Predictions of a model fitted to DFT for materials that may not exist

crystal  symmetry  theory  electronic permittivity by r2SCAN
ZnBeCPN4  I-4  ML-r²SCAN  4.73